## LaYTaNbN4O2 [P-1], temperature: 300
ML-r²SCAN results
direction-averaged phonon thermal conductivity of the isotopically pure crystal at 300 K from the Boltzmann transport equation with r2SCAN: 3.8 W/m-K

## Na23Ag(CN2)12 [Cm]
ML-r²SCAN results
direction-averaged phonon thermal conductivity of the isotopically pure crystal at 300 K from the Boltzmann transport equation with r2SCAN: 1.57 W/m-K

## SrCa2Mg3O6 [Cm]
ML-r²SCAN results
direction-averaged phonon thermal conductivity of the isotopically pure crystal at 300 K from the Boltzmann transport equation with r2SCAN: 4.5 W/m-K

## Mg2SbSe3F [P-3m1], evaluated at temperature T = 300 K
ML-r²SCAN results
lattice thermal conductivity κ_pure of isotopically pure material: 2.10 W/m-K

## Ba6YGa(BO3)6 [P1], evaluated at temperature T = 300 K
ML-r²SCAN results
lattice thermal conductivity κ_pure of isotopically pure material: 1.53 W/m-K

## MgMnO2 [P2_1/m], evaluated at temperature T = 300 K
ML-r2SCAN+U results
lattice thermal conductivity κ_pure of isotopically pure material: 11.9 W/m-K

## Cu9Hg3BaBi3S13 [R3], temperature: 300
ML-r²SCAN results
direction-averaged phonon thermal conductivity of the isotopically pure crystal at 300 K from the Boltzmann transport equation with r2SCAN: 0.52 W/m-K

## ZrAg3Sn2As2O13 [P-1], evaluated at temperature T = 300 K
ML-r²SCAN results
lattice thermal conductivity κ_pure of isotopically pure material: 2.10 W/m-K

## LaBiTh2O4 [P4/mmm], temperature: 300
ML-r²SCAN results
direction-averaged phonon thermal conductivity of the isotopically pure crystal at 300 K from the Boltzmann transport equation with r2SCAN: 6.6 W/m-K

## Mg31CaO32 [Pm-3m], temperature: 300
ML-r²SCAN results
direction-averaged phonon thermal conductivity of the isotopically pure crystal at 300 K from the Boltzmann transport equation with r2SCAN: 35 W/m-K

## LiCu3O2 [Ibam], at 300 K
ML-r²SCAN results
lattice thermal conductivity κ_pure of isotopically pure material: 5.1 W/m-K

## Ba7Ge4Te5 [Pm], at 300 K
ML-r²SCAN results
lattice thermal conductivity κ_pure of isotopically pure material: 0.91 W/m-K

## GdIrCl6 [C2], evaluated at temperature T = 300 K
ML-r2SCAN+rVV10 results
lattice thermal conductivity κ_pure of isotopically pure material: 1.76 W/m-K

## dibismuth trimolybdenum dodecaoxide [Pbcn], evaluated at temperature T = 300 K
ML-r²SCAN results
lattice thermal conductivity κ_pure of isotopically pure material: 0.77 W/m-K

## langasite-type La3Ga5ZrO14, evaluated at temperature T = 300 K
ML-r²SCAN results
lattice thermal conductivity κ_pure of isotopically pure material: 1.30 W/m-K

## CsKSi2 [Im-3m], at 300 K
ML-r²SCAN results
lattice thermal conductivity κ_pure of isotopically pure material: 0.51 W/m-K

## Rb2PoF6 [P6_3mc], evaluated at temperature T = 300 K
ML-r²SCAN results
lattice thermal conductivity κ_pure of isotopically pure material: 0.63 W/m-K

## MgPt2O3 [R-3], temperature: 300
ML-r²SCAN results
direction-averaged phonon thermal conductivity of the isotopically pure crystal at 300 K from the Boltzmann transport equation with r2SCAN: 24.6 W/m-K

## TlGa3O6 [Cm], evaluated at temperature T = 300 K
ML-r²SCAN results
lattice thermal conductivity κ_pure of isotopically pure material: 2.68 W/m-K

## Ac2FeSbO7 [Imma], at 300 K
ML-r2SCAN+U results
lattice thermal conductivity κ_pure of isotopically pure material: 2.63 W/m-K

## C9H15NO7 [P2_1], evaluated at temperature T = 300 K
ML-r²SCAN results
lattice thermal conductivity κ_pure of isotopically pure material: 1.34 W/m-K

## ordered LiTa0.25Nb0.75O3 [P2], evaluated at temperature T = 300 K
ML-r²SCAN results
lattice thermal conductivity κ_pure of isotopically pure material: 3.22 W/m-K

## AgSiS2 [P2/m]
ML-r²SCAN results
direction-averaged phonon thermal conductivity of the isotopically pure crystal at 300 K from the Boltzmann transport equation with r2SCAN: 0.98 W/m-K

## Cs3KNiOsO8 [P2_1], evaluated at temperature T = 300 K
ML-r²SCAN results
lattice thermal conductivity κ_pure of isotopically pure material: 0.68 W/m-K

## Ca2InMoO6 [P2_1/c], evaluated at temperature T = 300 K
ML-r2SCAN+U results
lattice thermal conductivity κ_pure of isotopically pure material: 4.3 W/m-K

## Mg3ZnSiPd3O12 [C2/m], temperature: 300
ML-r²SCAN results
direction-averaged phonon thermal conductivity of the isotopically pure crystal at 300 K from the Boltzmann transport equation with r2SCAN: 13.5 W/m-K

## ordered AgIn0.5Ga0.5Se2 [C2/c], temperature: 300
ML-r2SCAN+rVV10 results
direction-averaged phonon thermal conductivity of the isotopically pure crystal at 300 K from the Boltzmann transport equation with r2SCAN: 0.42 W/m-K

## Ba3As4Se4S8 [P1]
ML-r2SCAN+rVV10 results
direction-averaged phonon thermal conductivity of the isotopically pure crystal at 300 K from the Boltzmann transport equation with r2SCAN: 0.50 W/m-K

## Sc3CoInS7 [P6_3], evaluated at temperature T = 300 K
ML-r²SCAN results
lattice thermal conductivity κ_pure of isotopically pure material: 1.60 W/m-K

## K3VAg3Te4Se5 [C2/m], at 300 K
ML-r2SCAN+rVV10 results
lattice thermal conductivity κ_pure of isotopically pure material: 0.37 W/m-K

## BaCd2O3 [P-3m1], evaluated at temperature T = 300 K
ML-r²SCAN results
lattice thermal conductivity κ_pure of isotopically pure material: 2.64 W/m-K

## Ga3AsO3 [Cm], evaluated at temperature T = 300 K
ML-r2SCAN+rVV10 results
lattice thermal conductivity κ_pure of isotopically pure material: 8.9 W/m-K